# Values estimated by a neural network for materials that may not exist (not calculations)

formula & space group & functional & remark & predicted slope of the minimum direct gap vs. ln(V/V$_0$) [eV] \\
\hline
Y$_2$CaNiO$_6$ & P2$_1$/c & ML-r2SCAN+U & - & -2.14 \\
SbNS$_2$F$_6$ & C2/m & ML-r2SCAN & - & 0.53 \\
Pb$_3$Cd$_3$(BO$_3$)$_4$ & Pc & ML-r2SCAN & - & -0.21 \\
Sr$_2$TiTe$_4$ & Pbam & ML-r2SCAN+rVV10 & - & 1.35 \\
CdTh(PO$_4$)$_2$ & P$\bar{1}$ & ML-r2SCAN & - & -6.35 \\
Cs2AgI3 & Pnma & ML-r2SCAN+rVV10 & - & -1.29 \\
Ba(AuH3)2(BH4)2 & Pnc2 & ML-r2SCAN+rVV10 & - & 2.86 \\
NdZnAsO & R-3m & ML-r2SCAN & 4f levels left out & -1.96 \\
CuNiSnO$_4$ & Imma & ML-r2SCAN+U & - & 0.64 \\
CsDySiSe4 & P212121 & ML-r2SCAN+rVV10 & 4f levels left out & 0.93 \\
Cu$_4$Mo$_5$O$_{17}$ & P$\bar{1}$ & ML-r2SCAN+U & - & 1.10 \\
Ge$_6$H$_8$Ag$_2$N$_4$O$_6$S & P$\bar{1}$ & ML-r2SCAN+rVV10 & - & 0.56 \\
Ba6Bi2SbAs & P-1 & ML-r2SCAN+rVV10 & - & -0.20 \\
SrSn(SbO$_4$)$_2$ & P$\bar{3}$ & ML-r2SCAN & - & -0.83 \\
Sn$_6$Ca$_5$O$_{15}$ & Pnc2 & ML-r2SCAN+U & - & 1.80 \\
Li$_2$MgCdF$_6$ & P2$_1$/c & ML-r2SCAN+U & - & -3.09 \\
C16H10CdCl2N10Te2 & P-1 & ML-r2SCAN+rVV10 & - & 0.83 \\
Cs$_2$ZnHfS$_4$ & C2/c & ML-r2SCAN+rVV10 & - & 1.08 \\
Zn$_2$TeBr$_3$ & P2$_1$/c & ML-r2SCAN+rVV10 & - & 0.58 \\
Ba$_3$GeI$_2$ & Fddd & ML-r2SCAN+rVV10 & - & 1.79 \\
BiMnP$_2$Br & C2/m & ML-r2SCAN+rVV10 & - & 0.40 \\
C$_{10}$H$_5$FO$_3$ & P$\bar{1}$ & ML-r2SCAN+rVV10 & - & 1.15 \\
C8H10BaN2O7 & C2/c & ML-r2SCAN+rVV10 & - & 1.16 \\
CaSr$_2$Ga$_2$N$_4$ & Cm & ML-r2SCAN & - & -4.41 \\
Mg$_3$Ga$_4$NiO$_{10}$ & P222$_1$ & ML-r2SCAN+U & - & -5.40 \\
Rb$_2$In$_2$Sb$_2$O & C2/m & ML-r2SCAN+rVV10 & - & -0.68 \\
WAs$_4$O$_{12}$ & P$\bar{1}$ & ML-r2SCAN+U & - & -0.31 \\
Mg$_{15}$CdB$_{144}$N$_{16}$ & R3m & ML-r2SCAN & - & -0.21 \\
Mg$_2$Ga$_2$O$_5$ & P$\bar{3}$m1 & ML-r2SCAN+rVV10 & - & -4.66 \\
Pb$_2$(SH)$_3$Cl & C2/m & ML-r2SCAN+U & - & 1.20 \\
Be(NO$_3$)F & P3$_1$21 & ML-r2SCAN+rVV10 & - & 0.06 \\
KSnCl$_2$F & P2$_1$/m & ML-r2SCAN+rVV10 & - & 2.11 \\